A fitted model's guesses (not first-principles results)

Ba4ZrTi2O10 (barium zirconium titanium oxide) [P21, no. 4] / ML-HSE06 hybrid DFT / predicted energy gap: 4.3 eV
BaDyCoS4 (barium dysprosium cobalt sulfide) [P212121, no. 19], (100) surface / ML-r²SCAN+rVV10 / E_surf: 0.7 J m⁻²
VTiSe4 (vanadium titanium selenide) [P2/m, no. 10] / ML-HSE06 hybrid DFT / predicted energy gap: 0.0 eV
a-SiB:H (36 at.% Si, 30 at.% B and 34 at.% H, ρ = 2.117 g/cm³) / ML-r²SCAN+rVV10 (remark: a learned potential made the glass) / E-modulus: 108 GPa
Cs2Cu6P5 (cesium copper phosphide) [I4/mmm, no. 139] / ML-r2SCAN meta-GGA / predicted energy gap: 0.0 eV
fcc gold, dilute Sc solute / ML-r2SCAN meta-GGA / solution enthalpy referenced to the pure solute element: -2.5 eV
Pr2(HPO3)3·H2O [P21/c, no. 14], native Pr interstitial (Pr_i) / ML-HSE06 hybrid DFT (remark: further charges may be stable; 4f levels left out) / (0/−1) charge transition level above the VBM: 5.5 eV
BaSiF6 [Fmmm] / ML-HSE06 hybrid DFT / predicted energy gap: 9.9 eV